Mo₃Se₃I (space group R3̄), (101̄1) slab by ML-RPBE => O adsorption energy (RPBE) 0.88 eV
Ba3SrHg2P4 (space group C2/m), (101) surface by ML-RPBE => H adsorption energy (RPBE) 0.04 eV
RhPtAsS₂ (space group Cmc2₁), (130) slab by ML-RPBE => C adsorption energy (RPBE) 3.18 eV
In₃TlN₄ (space group Cm), (010) slab by ML-RPBE => adsorption energy of OH calculated with the RPBE functional 0.48 eV
RaRh2Ga4 (space group I4/mmm), (211) surface by ML-RPBE => H adsorption energy (RPBE) -0.17 eV
Pr₂Bi (space group I4/mmm), (114) slab by an ML model of the study of adsorption in HSE06 (starting from r²SCAN's structures) => O adsorption energy (HSE06) -3.00 eV
SmCo₂Pb (space group Pmma), (100) slab by ML-RPBE => H adsorption energy (RPBE) -0.56 eV
Rh₂HgSiS₄ (space group Pc), (010) slab by an ML model of the study of adsorption in HSE06+D4 (starting from r²SCAN's structures) => E_ads of CO (HSE06+D4) -1.47 eV
Ti₂VIr₂CuAl₂ (space group P4̄m2), (001) slab by ML-r²SCAN => ΔE_H* (r2SCAN) -0.69 eV
VPaO₅ (space group C2/c), (101̄) slab by ML-RPBE => N adsorption energy (RPBE) 2.42 eV
MgAlGeN₃ (space group Cc), (010) slab by ML-BEEF-vdW, on RPBE's structures => O adsorption energy (BEEF-vdW) 1.15 eV
Ba₃Ga₂WO₉ (space group P6₃mc), (0001) slab by an ML model of the study of adsorption in HSE06+D4 (starting from r²SCAN's structures) => H adsorption energy (HSE06+D4) -0.05 eV
Zr₂Pd₂Al (space group R3̄m), (0001) slab by ML-r²SCAN => ΔE_H* (r2SCAN) -0.58 eV
Hf₃O (space group R3̄c), (112̄3) slab by ML-r²SCAN => ΔE_C* (r2SCAN) 0.18 eV
Mn₂Pd₃Pb (space group P4/nmm), (201) slab by ML-BEEF-vdW, on RPBE's structures => O adsorption energy (BEEF-vdW) -0.17 eV
Tc₇CN₂ (space group P6̄m2), (101̄1) slab by ML-r²SCAN => ΔE_S* (r2SCAN) -3.06 eV
CrMn₄C₃ (space group Cmcm), (100) slab by an ML model of the study of adsorption in HSE06+D4 (starting from r²SCAN's structures) => S adsorption energy (HSE06+D4) -2.21 eV
Fe₃Ag₃Pd₂ (space group Pmm2), (010) slab by ML-r²SCAN => ΔE_C* (r2SCAN) 3.19 eV
La₁₁Al₄Bi₂As₂C₂ (space group P2₁), (101̄) slab by ML-BEEF-vdW, on RPBE's structures => H adsorption energy (BEEF-vdW) -0.73 eV
Pd₈Au₇In₃ (space group P1̄), (111̄) slab by ML-RPBE => O adsorption energy (RPBE) 1.84 eV
SnIr₂O₆ (space group Pmma), (001) slab by ML-RPBE => O adsorption energy (RPBE) 3.37 eV
NdPt₃Ge₂ (space group Imma), (101) slab by ML-r²SCAN => ΔE_S* (r2SCAN) -1.56 eV
Pr35CoSn25 (space group P63/mcm), (10-10) surface by ML-r²SCAN => ΔE_O* (r2SCAN) -2.97 eV
Zr₂Ag₂Ge (space group C2/c), (111̄) slab by ML-r²SCAN => ΔE_O* (r2SCAN) -2.51 eV
CuHf₂InP₄Te₁₆ (space group C2), (100) slab by ML-RPBE => H adsorption energy (RPBE) 0.28 eV
Rb₂VO₃ (space group Cmcm), (001) slab by an ML model of the study of adsorption in HSE06+D4 (starting from r²SCAN+rVV10's structures) => H adsorption energy (HSE06+D4) -0.22 eV
BiNd₂O₆ (space group P3̄1m), (0001) slab by ML-BEEF-vdW, on RPBE's structures => H adsorption energy (BEEF-vdW) -2.23 eV
Ag5Al4 (space group P-1), (011) surface by ML-RPBE => H adsorption energy (RPBE) 0.11 eV
Sr₃Pd₇Pt₂ (space group R3̄m), (011̄5) slab by an ML model of the study of adsorption in HSE06+D4 (starting from r²SCAN's structures) => H adsorption energy (HSE06+D4) -1.02 eV
Cu₂IrO₅ (space group Cmmm), (010) slab by ML-RPBE => H adsorption energy (RPBE) -1.46 eV
LaAuGa₃ (space group Cmcm), (010) slab by ML-RPBE => C adsorption energy (RPBE) 3.20 eV
ScAl₂Ga (space group I4/mmm), (101) slab by an ML model of the study of adsorption in HSE06 (starting from r²SCAN's structures) => H adsorption energy (HSE06) -0.41 eV